Machine-learning estimates, not calculations

When a CoSi(111) (P213)/IrGe4(0001) (P3121) junction is calculated with estimated r2SCAN+rVV10, the work of separation is 3.79 J/m².
When I-4 Ni3P(100) on Pm-3m YZn(110) is calculated with estimated r2SCAN+rVV10, the work of separation is 3.48 J/m².
We ran estimated r2SCAN+rVV10 on a BaSnO3(110) (Pm-3m)/NaBr(110) (Fm-3m) junction and found that its work of separation is 0.97 J/m².
When P42/mnm NiF2(100) on P4/mmm K2PdCl4(100) is calculated with estimated r2SCAN+rVV10, the work of separation is 0.2 J/m².
We ran estimated r2SCAN+rVV10 on a ScSi(001) (Cmcm)/ZnS(110) (F-43m) junction (remark: this method failed a lab check: work of separation) and found that its work of separation is 1.09 J/m².
When a PdCoO2(01-12) (R-3m)/Pt3Ge(211) (I4/mcm) junction is calculated with estimated r2SCAN+rVV10, the work of separation is 1.94 J/m².
When an Au(111) (Fm-3m)/TaGe2(0001) (P6222) junction is calculated with estimated r2SCAN+rVV10, the work of separation is 2.35 J/m².
We ran estimated r2SCAN+rVV10 on a Zr2Se(100) (Pnnm)/Er(10-10) (P63/mmc) junction and found that its work of separation is 2.15 J/m².
We ran estimated r2SCAN+rVV10 on a Mo2C(010) (Pbcn)/TiO(001) (C2/m) junction and found that its work of separation is 3.39 J/m².
When P63/mmc NiAs(10-11) on Pnma Cr3C2(100) is calculated with estimated r2SCAN+rVV10, the work of separation is 3.43 J/m².
When Fm-3m ZrC(100) on P21/m Ta2Se3(10-1) is calculated with estimated r2SCAN+rVV10, the work of separation is 0.96 J/m².
When a NbRh3(100) (Pm-3m)/TaMoN(001) (P4/nmm) junction is calculated with estimated r2SCAN+rVV10, the work of separation is 2.85 J/m².
We ran estimated r2SCAN+rVV10 on Na(110) on Ti5Si3(10−10) (Mn5Si3 structure) (remark: this method has passed no lab check, and failed one on pairs that react) and found that its work of separation is 1.25 J/m².
We ran estimated r2SCAN+rVV10 on a LiTl(111) (Pm-3m)/SiTe2(0001) (P-3m1) junction and found that its work of separation is 1.12 J/m².
We ran estimated r2SCAN+rVV10 on Fm-3m Ir(100) on I4/mcm Mo5Si3(100) and found that its work of separation is 5.68 J/m².
When a ScSe(100) (Fm-3m)/In(110) (I4/mmm) junction is calculated with estimated r2SCAN+rVV10, the work of separation is 0.78 J/m².